## orthorhombic Au5YZn7 (Imm2)
ML-r²SCAN results
spectral reflectance R(λ) at 650 nm: 75.6 %

## Sr4Fe3Ir12Ru (I4/mmm)
ML-r²SCAN results
spectral reflectance R(λ) at 650 nm: 63.3 %